1. Ca2MgZn (P4/mmm): ML-DFT (r2SCAN) imaginary part of the interband dielectric function at 1.5 eV 7.1